Learned estimates of DFT results (not first-principles results)

When the (112) surface of Ni2AuAl (space group I4/mmm) is calculated with ML-RPBE, the adsorption energy of C by RPBE is 2.5 eV. We ran ML-r²SCAN+rVV10 on Sc₆SbIn₂Se₃ (space group C2/m, monoclinic) and found that its predicted band gap is 0.0 eV. When Ti₃EuLa₃GeO₁₄ (space group P-31c, trigonal) is calculated with ML-r2SCAN, the hole mass is 6 m_e. When GaReRhBi (space group I-4m2, tetragonal) is calculated with ML-r2SCAN, the plasma frequency is 4.1 eV. We ran ML-r2SCAN on ThMg₂SiN₄ (space group P3₁21, trigonal) and found that its electron effective mass is 1.2 m_e. We ran ML-PBEsol on Pd₂Ti₂C₃ (space group P-6m2, hexagonal) and found that its shear modulus is 102 GPa. We ran ML-r²SCAN with HSE06 band edges on the point defect O_S in KNdS₂O₈ (space group F-43m, cubic) (remark: further charges may be stable; 4f levels left out) and found that its transition level above valence band (0/-1) is 3.5 eV. We ran ML-r²SCAN+rVV10 on the (001) facet of C₁₆H₂₀CoN₁₄ (space group P-1, triclinic) (from the bulk band edges) and found that its ionization potential is 4.9 eV. When Fe₃RbTeSe₃ (space group P2₁/c, monoclinic) is calculated with ML-r²SCAN+rVV10 and HSE06, the electronic permittivity is 7.5. We ran ML-r2SCAN on a dilute solid solution of copper in Rh and found that its heat of solution from its element is 0.3 eV. When Sn₃₂Se₃₇S₃₁ glass (at.%) is calculated with ML-r²SCAN+rVV10 (remark: a learned potential made the glass), the formation energy is -0.3 eV/atom. We ran ML-r2SCAN on Pd₃NaK₂F₁₂ (space group P1, triclinic) and found that its electron effective mass is 4 m_e. When amorphous As82Al18 oxynitride with 9% N is calculated with ML-r2SCAN (remark: a learned potential made the glass), the formation energy is -1.9 eV/atom. When CaMnNbN3 (space group Cc) is calculated with ML-r2SCAN, the electron effective mass is 1.8 m_e. When Ru₃Cu₄Al₂Sc (space group C2/m, monoclinic) is calculated with ML-r2SCAN, the plasma frequency is 3.4 eV. When the ScAl₃–diamond(111) interface is calculated with ML-r²SCAN with HSE06 band edges (remark: this method failed a lab check), the electron barrier is 4.2 eV.